Crystal; Space group; System; Theory; Remark; Result
MnNi3 deposited on Ga2AsSb(001); -; -; ML-r²SCAN; -; interfacial energy 1.38 J/m2
Au3LaZn2; Cmcm, No. 63; interchange of one Zn atom and one Au atom, charge: 0; ML-r²SCAN; -; ΔE for site exchange of a nearby atom pair 0.34 eV
AgSnY (11-20) surface; P63mc, No. 186; -; ML-r²SCAN; -; specific surface energy 1.22 J/m2
Li2CoFeAlS5; P1; (010) surface; ML-r²SCAN+rVV10; -; specific surface energy 0.66 J/m2
H6IrK4; R-3c, No. 167; -; ML-r²SCAN+rVV10; -; Drude plasma frequency 1.35 eV
Zr; P63/mmc; dilute Sn solute; ML-r²SCAN; -; solution energy referenced to the solute's elemental chemical potential -1.29 eV
Ge12Ni6Pt9Sc; Pm, No. 6; -; ML-r²SCAN; -; predicted energy band gap 0.00 eV
Br8H2OsSb; P21, No. 4; -; ML-r²SCAN+rVV10; -; hole eff. mass 4.0 m_e
Fr8MnPb7F24; P3121; (11-22) surface, from the bulk band edges; ML-r²SCAN+rVV10; -; VBM depth below vacuum 4.31 eV
ErLaPdSi3Zn2; F-43m, No. 216; -; ML-r²SCAN; 4f levels left out; predicted energy band gap 0.00 eV
amorphous NiZrFe (atomic ratio Ni:Zr:Fe = 56:34:10); -; -; ML-r²SCAN; a learned potential made the glass; density ρ 7.91 g/cc
CClGd2N3 (201) surface; Cmmm, No. 65; -; ML-r²SCAN+rVV10; -; VBM depth below vacuum 4.54 eV